Crystal & Space group & Case & Theory & Result \\
\hline
RbBeAs & #12 & - & ML-r2SCAN+rVV10 & hole effective mass m_h* 0.58 m₀ \\
Al7Se10 & #155 & carriers: holes & ML-HSE06 with spin-orbit coupling where it matters, averaged at 300 K, over all directions & direction-averaged hole mass from HSE06 6.1 m₀ \\
GePSe3 & Pm & - & ML-r2SCAN+U & hole effective mass m_h* 0.89 m₀ \\
SrCuScTe2O & #63 & - & ML-r²SCAN & hole effective mass m_h* 0.40 m₀ \\
Cu3ZnNb4O14 & P1 & - & ML-r²SCAN & hole effective mass m_h* 8.3 m₀ \\
C15H14BrNb2O3V & Pc & - & ML-r2SCAN+rVV10 & hole effective mass m_h* 12.9 m₀ \\
Cs4SiI3 & #217 & - & ML-r²SCAN & hole effective mass m_h* 8.6 m₀ \\
MgAsS2Br & #12 & - & ML-r2SCAN+rVV10 & hole effective mass m_h* 1.43 m₀ \\
YTaO4 & C2/c & - & ML-r²SCAN & hole effective mass m_h* 2.17 m₀ \\
Ca2Te3O8 & #2 & - & ML-r²SCAN & hole effective mass m_h* 4.9 m₀ \\
Ga2UCl6 & P21/c & - & ML-r2SCAN+U & hole effective mass m_h* 9.3 m₀ \\
RbBe3PoTe3 & #14 & - & ML-r2SCAN, averaged at 300 K, over all directions & average effective mass of holes 0.65 m₀ \\